Estimates, from a fitted model

Each compound, then its ML-estimated elastic constant C11 [GPa]
CePd2Cu3 = 170
Na2CaMn2PdF10 = 100
Yb2CuO4 = 290
GdNi2.6Fe0.4 = 170
Zn36Fe5Ge8 = 160
Nd10S19 (P4_2/n, tetragonal) = 130
RbFeI3 = 23
MgMn3Tl3F11 = 110
YMn2Ni2O = 190
Fe2.397Mn0.5762Cr0.0118O4 = 250
Mn0.46Fe0.54Al2O4 = 270
CaSn4Ir2 = 170
K2AgBiCl6 = 40
RbNaH2 = 32
Cr0.28W0.72 = 500
CdBrF = 90